{"formula": "film of ScPd on AlGaN₂ (000-1)", "xc": "ML-DFT (r2SCAN)", "areal energy density of the interface [J m⁻²]": 0.22}